Surrogate-model predictions for possibly hypothetical materials (not simulated directly).

Ge₀.₉₆₈₇₅Si₀.₀₃₁₂₅/GaSb₀.₂₅As₀.₇₅ heterojunction on AlAs(001)
functional: ML-HSE06 + spin-orbit coupling
remark: this method failed a lab check
ΔEv (Si₀.₀₃₁₂₅Ge₀.₉₆₈₇₅ relative to GaAs₀.₇₅Sb₀.₂₅): 0.20 eV

amorphous W65Co18B10Ta7
functional: ML-r²SCAN
remark: a learned potential made the glass
mass density ρm: 16.49 g/cc

4H-SiC–B₀.₅La₀.₅O₀.₉₁N₀.₃₉ interface
functional: ML-r2SCAN with hybrid band edges
remark: a learned potential made the glass; this method failed a lab check
conduction band offset (CBO, barrier for electrons): 0.80 eV

Co₂YGe (Cmcm, no. 63)
functional: ML-r²SCAN
K0: 111 GPa

Ga–Ge–Te glass (8 at.% Ga, 29 at.% Ge and 63 at.% Te)
functional: ML-r2SCAN+rVV10
remark: a learned potential made the glass
modulus of elasticity: 24.0 GPa

Ba5Zn6Cu6Au3 (Immm)
functional: ML-r²SCAN
plasma frequency ωp: 3.41 eV

amorphous Al67Mg33 oxynitride with 12% N
functional: ML-r²SCAN
remark: a learned potential made the glass
ΔEf: -2.76 eV/atom

W₂B/InAlP₂(001) stack
functional: ML-r2SCAN with HSE06 band edges
remark: this method failed a lab check
φBn: 1.03 eV

Co₃V₃Si₂ (Pmm2, no. 25)
functional: ML-r²SCAN
estimated E_gap: 0.00 eV

InSe monolayer/Bi(0001) interface
functional: ML-r2SCAN+rVV10
unrelaxed separation energy per unit area: 0.25 J/m^2

BaSi₂O₂N₂ (Pbcn, no. 60), Al dopant on a Si site, at the allowed chemical potentials that minimize its formation energy
functional: ML-r2SCAN with HSE06 band edges
remark: further charges may be stable
formation energy ΔEf with the Fermi level at the center of the bandgap: 1.46 eV

Cr₄MoSc (F4̄3m, no. 216)
functional: ML-r²SCAN
plasma frequency ωp: 4.27 eV